Estimates from a network trained on simulations (not first-principles results)

compound	space group	case	method	remark	result
Hg3Co3Sc4ZrP8	Fm-3	-	ML-r²SCAN	-	free-carrier plasma energy without interband screening 2.20 eV
Ag6SrGe2	P-43m	-	ML-r²SCAN	-	interband ε_2 at 1.5 eV 23.8
Zn3Be3Se4S2	P1	-	ML-r²SCAN	-	universal anisotropy factor A_U 0.41
MgO2	Immm	-	ML-r²SCAN shifted to the HSE06 gap	-	optical absorption edge at 10 μm⁻¹ (direct transitions only) 7.02 eV
GaNi4La2Si	P-3m1	-	ML-r²SCAN	-	mean ε2 over 800–2500 nm (interband only, no Drude term) 24.7
As4S4	P21/c	interstitial H	ML-r²SCAN+rVV10, against HSE06's band edges	-	depth ΔE of the deepest defect level from the closer of E_c and E_v 1.16 eV
CdZn2BeLi9P25	Pc	-	ML-DD-r²SCANH with spin-orbit coupling	-	bandgap difference (lowest direct − fundamental, DD-r2SCANH) 0.088 eV
Sn2O5S	P-42_1c	In_Sn, in the growth that favours it most	ML-r²SCAN with HSE06 band edges	further charges may be stable	formation energy in the +1 charge state with the Fermi level at the valence band maximum -0.45 eV
BaSiN2	I2_13	-	ML-r²SCAN shifted to the HSE06 gap	-	direct optical absorption coefficient α at λ = 589 nm 0.0 per μm
FeZn4Zr3F19	P4_2/mnm	-	ML-r²SCAN+U	-	electron effective mass m_n* (density of states) 5.9 m0
SmRb3P2O8	P2_1	-	ML-r²SCAN+rVV10 and r²SCAN	-	magnitude of the hydrostatic piezoelectric coefficient d_h 0.66 pC/N
Mg5Pd6Hf	Cmmm	-	ML-r²SCAN	-	interband ε_2 at 1.25 eV 18.5
Tb2P2Sr	Immm	-	ML-r²SCAN	-	elastic modulus 95 GPa
TlGeS3	C2/m	-	ML-r²SCAN+rVV10	-	vibrational contribution to the free energy at 1000 K -425 meV per atom
CrCaSeO6	C2	-	ML-r²SCAN	-	linear pressure coefficient of E_g -3 meV/GPa
Zr11Sc	P6/mmm	-	ML-r²SCAN	-	real part of the relative permittivity at 633 nm -2.8
TlCu2BI4	I-4	-	ML-r²SCAN	-	phonon cutoff frequency 637 cm-1
PuHf2O6	Pnnm	-	ML-r²SCAN+U	-	E(next same-spin CB) − E(lowest CB) 0.01 eV
BiCoTh	P2_1/c	Te_Bi, in the growth that favours it most	ML-r²SCAN with HSE06 band edges	further charges may be stable	formation energy in the 0 charge state with the Fermi level at the valence band maximum 0.68 eV
ZnTeO4	Cmcm	at 300 K	ML-r²SCAN	-	κ_ph 5.6 W/m-K
Bi3Ti3Cs	P-1	-	ML-r²SCAN	-	absorptive part ε_2 of the complex permittivity for 633 nm light 13.2
ordered RbNaSe0.5S0.5	P4mm	-	ML-r²SCAN+rVV10 shifted to the HSE06 gap	-	index of refraction along c at a wavelength of 589 nm 1.99
SnAg2Te2Se	Cmc2_1	-	ML-GW (G0W0@HSE06)	-	estimated lowest direct bandgap 0.69 eV
Ni2IrZnN	P4/mmm	-	ML-r²SCAN	-	g(E_F) 0.564 per eV per atom
Ga2PdNb2	Cmmm	-	ML-r²SCAN	-	interband ε_2 at 5 eV 10.7
AlYCu2	P312	-	ML-r²SCAN	-	E_coh 4.24 eV atom⁻¹
GaTaPt2	P6_3/mmc	-	ML-r²SCAN	-	solar absorptivity of the opaque material 52.4 %
La2Si2O7	C2/m	N_O, in the growth that favours it most	ML-r²SCAN with HSE06 band edges	further charges may be stable	formation energy in the 0 charge state with the Fermi level at the valence band maximum 2.19 eV
Ba4Ga6O12S	I-43m	-	ML-r²SCAN	-	polaron mass for electrons 0.69 m0
Ba2Pd4PtAl3	P-4m2	-	ML-r²SCAN	-	lowest plasmon excitation energy 10.8 eV
Ta2Mn3Te8	Pbam	-	ML-r²SCAN	-	elastic stiffness constant C13 11 GPa
Ni10VMnSrAs8	Pmn2_1	-	ML-r²SCAN	-	average sound speed v_avg 2.87 km/s